Output of a DFT surrogate for materials that may not exist (not first-principles results):

We ran ML-r²SCAN with spin–orbit coupling on BaAg2TiS4 (barium silver titanium sulfide) [#23] and found that its conduction band spin splitting parameter α_c is 0.0953 eV Å. We ran ML-r²SCAN with spin–orbit coupling on Sb2O2ICl [#99] and found that its conduction band spin splitting parameter α_c is 0.2698 eV Å. We ran ML-r²SCAN with spin–orbit coupling on Li3BiV2O8 (lithium bismuth vanadium oxide) [#164] and found that its conduction band spin splitting parameter α_c is 0.0000 eV Å. We ran ML-r²SCAN with spin–orbit coupling on BaAc2H8 (barium actinium hydride) [#71] and found that its conduction band spin splitting parameter α_c is 0.0000 eV Å. When CaTi(BO3)2 [#148] is calculated with ML-r²SCAN with spin–orbit coupling, the conduction band spin splitting parameter α_c is 0.0000 eV Å. When K5LiSn3PoO5 [#19] is calculated with ML-r²SCAN with spin–orbit coupling, the conduction band spin splitting parameter α_c is 0.1877 eV Å. When Zn8TeSe7 [#8] is calculated with ML-r²SCAN with spin–orbit coupling, the conduction band spin splitting parameter α_c is 0.0672 eV Å. We ran ML-r²SCAN with spin–orbit coupling on C10H8CdI4N2 [#14] and found that its conduction band spin splitting parameter α_c is 0.0000 eV Å.